Crystal, Space group, Case, Theory, Remark, Result
Cs4U3NpS12, Im-3m, "neutral S vacancy, S-rich", ML-r2SCAN+rVV10, -, formation energy E_f 1.58 eV
yttrium indium oxide YIn3O3, P4/nmm, -, ML-r²SCAN, -, average linear thermal expansivity at T = 300 K 15.3 ×10⁻⁶ K⁻¹
B8Ag, Cm, -, ML-r²SCAN, -, high-frequency dielectric constant 9.2
TaRu on H-terminated diamond(110), -, -, ML-r2SCAN with HSE06 band edges, this method failed a lab check, E_c − E_F at the interface 4.68 eV
Sc5Nb5Si2Sn3, Pmmn, -, ML-r²SCAN, -, predicted band gap E_g 0.00 eV
FPoBr, P3m1, -, ML-r2SCAN+rVV10, -, formation enthalpy -1.15 eV atom⁻¹
non-crystalline Si0.79Sr0.21O1.13N0.44, -, -, ML-r²SCAN, a learned potential made the glass, static dielectric constant 7.46
GaP0.8125Sb0.1875/In0.25Al0.75P on GaAs0.0625P0.9375(001), -, -, ML-HSE06+SOC, this method failed a lab check, VBO (first layer relative to the second layer) 0.92 eV
Hf2GeAs3, P-4m2, (001) surface, an ML model of the study of adsorption in HSE06+D4 (starting from r2SCAN's structures), -, H adsorption energy (HSE06+D4) -0.55 eV
TlZnCr2H4O2, P212121, -, ML-r2SCAN+U, -, hole mass 3.24 mₑ
Ni-Ru-Ir compound NiRuIr2, P-1, -, ML-r²SCAN, -, modulus of rigidity (G) 166 GPa
Sr2NiN2, I4/mmm, -, ML-HSE, -, high-frequency dielectric constant 5.42
amorphous Pb44B32Hf24 oxide, -, -, ML-r²SCAN, a learned potential made the glass, static dielectric constant 16.5
InAsP (P fraction 0.375)–InAlP (In fraction 0.5) heterointerface on In0.125Ga0.875As(001), -, -, ML-HSE06+SOC, this method failed a lab check, CBO (second layer relative to the first layer) 0.60 eV
InSbCl6, P3, at 300 K, ML-r2SCAN+rVV10, -, isotopically pure κ_ph 0.70 W/m-K
yttrium lead titanium selenide Y4PbTiSe2, P2/m, -, ML-r2SCAN+rVV10, -, formation enthalpy -1.18 eV atom⁻¹
Zr-Ti-Co compound Zr3Ti2Co3, P63/mcm, "titanium–zirconium anti-site defect pair, charge: 0", ML-r²SCAN, -, E_f (close antisite pair) 0.14 eV
AlGaAs2(110)/niobium monoxide interface, -, -, ML-r²SCAN, -, interfacial energy -0.50 J/m^2
titanium chromium fluoride Ti3CrF9, Cc, -, ML-r2SCAN+U, -, modulus of rigidity (G) 21.4 GPa
gold carbide Au4C3, R-3m, "(0001) surface plane, from the bulk band edges", ML-HSE, -, ionization energy 5.59 eV
cubic strontium selenide (100) deposited on rhombohedral magnesium titanate (10-14), -, -, ML-r2SCAN+rVV10 with HSE06 band edges, -, VBO (film relative to the substrate) 2.91 eV
hexagonal yttrium diboride (10-10)/hexagonal yttrium diboride (10-11) interface, -, -, ML-r2SCAN+rVV10, this method failed a lab check, work of separation 3.97 J/m^2
titanium(0001)/ML h-BN, -, -, ML-r2SCAN+rVV10 with HSE06 band edges, this method failed a lab check, E_c − E_F at the interface 1.91 eV
radium bismuth fluoride RaBi2F8, C2/m, at 300 K, ML-r²SCAN, -, isotopically pure κ_ph 1.27 W/m-K